ML estimates for real and hypothetical materials (not calculations)

We ran ML-r2SCAN+rVV10 on ScBTe3 (P3m1) and found that its bulk modulus B_0 is 30.6 GPa.

We ran ML-r2SCAN meta-GGA on ordered Cs2K0.5Na0.5WO3F3 (Fmm2) and found that its effective mass (holes) is 6.3 m_0.

When bilayer Ca2CuO2I2 is calculated with ML-r2SCAN+rVV10 (remark: this method failed a lab check), the separation energy per unit area is 0.254 J m⁻².

When a C_P center in Sr5GeP2 (P2_12_12_1) is calculated with ML-HSE06 hybrid DFT (remark: further charges may be stable), the (0/−) acceptor level above the valence band is 0.72 eV.

We ran ML-DFT (PBEsol) on ZnMoP2 (P63/mmc) and found that its ΔH_f is -0.41 eV per atom.

When S and Co on each other's sites in CsCo2S2 (I4/mmm) (charge: 0) is calculated with ML-r2SCAN meta-GGA, the E_f (close antisite pair) is 4.61 eV.

We ran ML-HSEsol on Tl3SbSe4 (I-43m) and found that its clamped-ion dielectric permittivity ε(∞) is 8.5.

We ran ML-r2SCAN meta-GGA on Fe9Sn3Ru2 (20-1) (C2/m) and found that its workfunction is 4.40 eV.

When GaMo3S6 (Pnnm) is calculated with ML-r2SCAN meta-GGA, the effective mass (holes) is 2.31 m_0.

We ran ML-r2SCAN+rVV10 on a film of Ir(001) on δ-MoN-type MoN(10−11) (remark: this method failed a lab check) and found that its interface separation energy is 4.68 J m⁻².

We ran ML-HSE06 + SOC on the AlAs1−xSbx (x = 0.1875)/InxGa1−xP (x = 0.4375) heterojunction on GaAs(110) (remark: this method failed a lab check) and found that its VBO (AlAs0.8125Sb0.1875 − In0.4375Ga0.5625P) is 0.33 eV.

When TiCo6Ge6 (P6/mmm) is calculated with ML-DFT (PBEsol), the electrical resistivity at 300 K is 33.2 uOhm cm.